Approximate values: calculated results with some random noise added.

What does approximate r2SCAN with HSE06 band edges give for the hole barrier of Y₅Si₃/c-BN(110) (remark: this method failed its lab check)? about 3.8 eV.
Modelling diffusion of the In_Ru-V_Ru complex in hcp elemental ruthenium with approximate DFT (r2SCAN), one finds that the solute-vacancy binding energy (positive if they attract) is 0.55 eV.
At the approximate hybrid DFT (HSE06) level, the transition level below conduction band (0/-1) for Na on the Mg site paired with Sc on the Mg site (Na_Mg–Sc_Mg) in magnesium monoxide (Fm3̄m) (remark: at or just beyond a band edge in HSE06) is -0.46 eV.
Evaluating the transition level below conduction band (-2/-3) for Sb on the Ge site paired with a Ge vacancy (Sb_Ge–V_Ge) in tetragonal germanium(IV) oxide with approximate hybrid DFT (HSE06) gives about 1.47 eV.
What does approximate dielectric-dependent hybrid+SOC give for the electron barrier from the first layer into the second of the β-AlGaO₃–β-(Al₀.₃₇₅Ga₀.₆₂₅)₂O₃ heterointerface (substrate: β-Al₁.₂₅Ga₀.₇₅O₃(010))? -0.16 eV.
The approximate hybrid DFT (HSE06) number for the transition level below conduction band (0/-1) of Al on Mg's site next to a vacancy of Mg in MgO (Fm-3m) is about 6.0 eV.
[approximate HSE06+SOC] The shift of the electron barrier for P for Si in the film (site 3, with 7 Ti and 2 Si as neighbours) at a contact of amorphous Ti0.50(Si,Ge)0.50 on Si0.5Ge0.5, sample 2 is 0.12 eV.
The approximate r2SCAN+rVV10 with HSE06 band edges prediction for the electron barrier from the lower sheet into the upper of MgCl2 on Bi2Te2S is about 3.00 eV.
Q: What is the approximate r2SCAN+rVV10 with HSE06 band edges electron barrier for Sb(0001) on GaN(11−20) (wurtzite structure)? A: about 1.15 eV.
For reference, the approximate r2SCAN with hybrid band edges electron barrier for Ti₀.₆Ca₀.₄O₁.₆/1L WSe₂ (remark: a learned potential made the glass; this method failed its lab check) is 1.0 eV.
We consider Bi replacing As or P at the interface of In₀.₅Al₀.₅As grown on InP(001) (2D concentration of 1.43×10¹⁴ atoms per cm²), for which the approximate hybrid DFT (HSE06) segregation energy (from the interior of InP) is about -0.04 eV.
Q: What is the approximate r2SCAN+rVV10 unrelaxed work of separation for monolayer PtSe2 on Ru(10-11)? A: about 1.8 J/m².
At the approximate hybrid DFT (HSE06) level, the partition energy (inside AlAs less inside GaAs) for the AlAs/GaAs(001) heterojunction with an interfacial F interstitial (2D concentration of 1.56×10¹⁴ atoms per cm²) is -0.74 eV.
Density functional theory with approximate DFT (r2SCAN) puts the migration barrier (in all three dimensions) for Hᵢ migration in zinc blende gallium monoarsenide (charge state +1) at 0.71 eV.
